Learned estimates of DFT results for known or invented materials:

Sr₂(SeO₄)F₂ in C2/c, no. 15 was studied in ML-r²SCAN, where its average electron effective mass equals 0.6 m0.

Within ML-r2SCAN with HSE06 band edges, Se vacancy in Li8N2Se in I41md (remark: further charges may be stable) is found to have a charge-state transition level (-1/0) referenced to the VBM of 2.7 eV.

Within ML-r2SCAN+rVV10, Mo-ended Mo₃Si(001) covered by Re(0001) (remark: this method failed a lab check) is found to have an ideal work of separation of 4.5 J/m2.

Within ML-r²SCAN, the dilute limit of Sn doping in Sc in P6/mmm, no. 191 is found to have an impurity solution energy relative to its pure element of -1.8 eV.

Within ML-r2SCAN with HSE06 band edges, the H-terminated diamond(110)–YC₂ interface (remark: this method failed a lab check) is found to have an electron injection barrier of 4.2 eV.

Within ML-r2SCAN+rVV10 with HSE06 band edges, CaTiO₃(001) covered by Ag(001) is found to have an electron injection barrier of 0.3 eV.

Within ML-HSE06, Ir2VO4 in C2/m is found to have a ΔH_f of -1.3 eV per atom.

Within ML-r2SCAN with HSE06 band edges, a Vac_Hg center in Rb₂HgSn in Cmcm, no. 63 (remark: further charges may be stable) is found to have a charge-state transition level (0/+1) referenced to the VBM of 0.2 eV.

Within ML-r²SCAN, the (10-10) surface of Gd5Si3C in P63/mcm is found to have a specific surface energy of 1.2 J/m2.

ScSn2 on AlSb(110) was studied in ML-r²SCAN, where its interfacial energy σ equals 0.3 J/m2.

amorphous zirconium-germanium-antimony-sulfur (24 at.% Zr, 33 at.% Ge, 37 at.% Sb and 6 at.% S) was studied in ML-r2SCAN+rVV10 (remark: a learned potential made the glass), where its dens. equals 6.0 g/cm³.

Within ML-r²SCAN, Hf dissolved in Au at 650 K is found to have a grain boundary segregation free energy of -0.2 eV.

Within ML-r²SCAN, YInAg₂C₄O₁₂ in R-3, no. 148 is found to have a static dielectric constant of 9.

Within ML-r²SCAN, the (11-1) face of Mg₃Mn₃CdS₇ in Pm, no. 6 is found to have a specific surface energy of 0.6 J/m2.

The (011) surface of ScTaO4 in P2/c (from the bulk band edges) was studied in ML-r²SCAN, where its ionisation energy equals 6.4 eV.

Within ML-r²SCAN, amorphous Mg-doped SiO₂ (14 cation % Mg) (remark: a learned potential made the glass) is found to have a predicted bandgap with tail states of 4.7 eV.

Within ML-HSE06, Ca2Ni3PdSi4 in Fmmm is found to have a predicted energy band gap of 0.0 eV.

Within ML-r2SCAN+rVV10, the Pd₃Sn(100)/Rb₂P₃(011) interface (remark: this method failed a lab check) is found to have an ideal work of separation of 1.6 J/m2.

Nd₃TaO₇ in Pnma, no. 62 was studied in ML-r²SCAN (remark: without LO-TO splitting), where its maximum zone-center phonon frequency (no LO-TO splitting) equals 839 cm-1.

Within ML-r²SCAN, IrPd₂Ti₃ in Cmmm, no. 65 is found to have a predicted energy band gap of 0.0 eV.

ZnPdF6 in R-3 was studied in ML-HSE06, where its electronic contribution to the dielectric constant equals 3.0.

The (10-14) face of La₁₆ZrP₈Pt₇ in R-3m, no. 166 was studied in ML-r²SCAN, where its *CH₃ adsorption energy ΔE from r2SCAN equals 0.0 eV.

Within ML-r²SCAN, GaTeI in Pnnm, no. 58 is found to have a predicted energy band gap of 1.9 eV.

Th₂GeAs in R-3m, no. 166 was studied in ML-r²SCAN, where its plasma energy equals 3.7 eV.

Within an ML model of a learned potential, amorphous germanium-antimony-tellurium-selenium (37 at.% Ge, 22 at.% Sb, 21 at.% Te and 20 at.% Se) is found to have a dens. of 5.3 g/cm³.

amorphous Si42As23Ge35 was studied in ML-r2SCAN+rVV10 (remark: a learned potential made the glass), where its dens. equals 4.4 g/cm³.

amorphous tin-germanium-antimony-tellurium (16 at.% Sn, 10 at.% Ge, 11 at.% Sb and 63 at.% Te) was studied in ML-r2SCAN with HSE06's shift (remark: a learned potential made the glass; this method failed a lab check), where its predicted Tauc gap equals 0.4 eV.

Ni₆Ir in P6₃/m, no. 176 was studied in ML-r2SCAN, quasi-harmonic to first order, where its α_V/3 at 300 K (r2SCAN) equals 11 ppm/°C.

Within ML-PBEsol, Ta₄C₅ in I4/m, no. 87 is found to have an electron-phonon resistivity at 300 K of 27 μΩ cm.

PbAl2O4 in Pnma was studied in ML-r2SCAN+rVV10, where its B_0 equals 163 GPa.

the KTa₀.₇₅Nb₀.₂₅O₃/Ca₀.₅Pb₀.₅Zr₀.₅Hf₀.₅O₃ heterojunction, strained to PrScO₃ (001) was studied in an ML model of a dielectric-dependent hybrid+SOC (remark: this method failed a lab check), where its conduction band offset ΔE_c (positive if lower in KTa₀.₇₅Nb₀.₂₅O₃) equals 2.0 eV.

LaTh₂NbO₈ in Cmc2₁, no. 36 was studied in ML-r²SCAN, where its Tr(κ_L)/3 of the isotopically pure material at 300 K (BTE, r2SCAN functional) equals 2.5 W/m·K.